Surrogate-model predictions

MAX-phase V2GaC (0001)/orthorhombic Cs2Se3 (010) / estimated r2SCAN+rVV10 (remark: this method failed a lab check: work of separation) / W_sep 1.91 J/m2
P63/mmc Cd(0001) on P63/mcm Nb5N6(0001) / estimated r2SCAN+rVV10 / W_sep 1.65 J/m2
Pm-3m TmAu(100) on P-3m1 PtTe2(0001) / estimated r2SCAN+rVV10 / W_sep 2.14 J/m2
trigonal PtSe2 (0001)/rhombohedral BaTiF6 (11-20) / estimated r2SCAN+rVV10 (remark: this method failed a lab check: work of separation) / W_sep 0.22 J/m2
rutile IrO2 (100)/tetragonal MnIr (110) / estimated r2SCAN+rVV10 / W_sep 3.86 J/m2
hexagonal Pt2Ge (10-10)/cubic TmMg (110) / estimated r2SCAN+rVV10 / W_sep 4.04 J/m2
TiN (001)/trigonal boria-structured B2O3 (01−11) / estimated r2SCAN+rVV10 (remark: this method failed a lab check: a work of adhesion's change between two substrates) / W_sep 0.83 J/m2
I4/mmm Ca4P2O(001) on Pm-3m RbCaF3(100) / estimated r2SCAN+rVV10 / W_sep 1.14 J/m2
cubic GaSb (110)/antiperovskite Sr3BiN (110) / estimated r2SCAN+rVV10 / W_sep 0.68 J/m2
W (110)/MnP-structured PdSi (111) / estimated r2SCAN+rVV10 (remark: this method has passed no lab check, and failed one on pairs that react) / W_sep 4.24 J/m2
cubic ScPt3 (100)/tetragonal Ba2PbO4 (110) / estimated r2SCAN+rVV10 (remark: this method failed a lab check: work of separation) / W_sep 2.52 J/m2
Pt3Sn (111)/anti-rutile-structured Ti2N (110) / estimated r2SCAN+rVV10 (remark: this method has passed no lab check, and failed one on pairs that react) / W_sep 3.94 J/m2
stannite Ag2ZnSnS4 (001)/rhombohedral MoS2 (0001) / estimated r2SCAN+rVV10 / W_sep 0.39 J/m2
monoclinic TaS3 (10-2)/tetragonal BaHI (001) / estimated r2SCAN+rVV10 (remark: this method failed a lab check: work of separation) / W_sep 0.16 J/m2
rutile IrO2 (100)/MoSi2-type TaNi2 (110) / estimated r2SCAN+rVV10 / W_sep 4.4 J/m2
tetragonal TiH2 (101)/rhombohedral ScCl3 (0001) / estimated r2SCAN+rVV10 (remark: this method failed a lab check: work of separation) / W_sep 0.25 J/m2
rhombohedral Ti8C5 (01-12)/tetragonal Mo3B2 (100) / estimated r2SCAN+rVV10 / W_sep 5.02 J/m2
orthorhombic CoGe2 (111)/cubic ScSe (100) / estimated r2SCAN+rVV10 / W_sep 1.58 J/m2
MAX-phase Zr2InN (0001)/hexagonal Nb3S4 (11-20) / estimated r2SCAN+rVV10 / W_sep 2.83 J/m2
tetragonal CuAu (101)/zircon-type ZrSiO4 (110) / estimated r2SCAN+rVV10 (remark: this method failed a lab check: work of separation) / W_sep 0.93 J/m2
L-Mg2NF (001)/tetragonal Bi2OS2 (001) / estimated r2SCAN+rVV10 / W_sep 0.77 J/m2
Heusler Co2FeGa (100)/cubic LaMg2 (100) / estimated r2SCAN+rVV10 / W_sep 3.01 J/m2
P63/mmc Zn(10-10) on P42/nmc ZrO2(100) / estimated r2SCAN+rVV10 (remark: this method failed a lab check: work of separation) / W_sep 0.85 J/m2
P-3m1 ZrTe2(0001) on P6222 TaGe2(10-11) / estimated r2SCAN+rVV10 / W_sep 0.64 J/m2